A single Co ↔ Ge site swap in LaCoGe [I4_1md] (charge: 0) was studied in ML-r²SCAN, where its formation energy of a close antisite pair equals 1.0 eV. a Mo2N/InAlAs2 (110) Schottky junction was studied in ML-r2SCAN with HSE06 band edges (remark: this method failed a lab check), where its n-type barrier height equals 0.5 eV. a Ta2Co/α-Ga2O3 (0001) Schottky junction was studied in ML-r²SCAN, where its interfacial energy σ equals -1.7 J/m2. Within ML-r²SCAN, Y3InAu4Se6S2 [Fmm2] (temperature: 300) is found to have a κL (avg., isotopically pure, 300 K, r2SCAN-BTE) of 0.6 W/(m K). Sc4TcO [F-43m] was studied in ML-r²SCAN, where its shear modulus of elasticity equals 38 GPa. Within ML-r²SCAN, TaZn3Ni3Sb3O13 [Pmc2_1] is found to have an estimated E_gap of 1.6 eV. Sr2CuSi2O7 [P-421m] was studied in ML-r2SCAN and HSE06, where its optical permittivity ε_opt equals 2.8. amorphous Si70Al16Cu14 oxide was studied in ML-r²SCAN (remark: a learned potential made the glass), where its estimated energy gap including band tails equals 3.6 eV. Within ML-r2SCAN with HSE06 band edges, oxygen-site chlorine in silver indium oxide (AgInO2) [R-3m] (remark: further charges may be stable) is found to have a charge-state transition level (+/0) referenced to the VBM of 1.5 eV. a Zr2Pd/InAs (100) Schottky junction was studied in ML-r²SCAN, where its interfacial energy σ equals -0.4 J/m2. Within ML-r²SCAN, Li4Be3B3 [Im-3m] is found to have an intraband plasma frequency of 5.0 eV. Within ML-r2SCAN+rVV10, TiAlInSe5 [P-3m1] is found to have an estimated E_gap of 0.2 eV.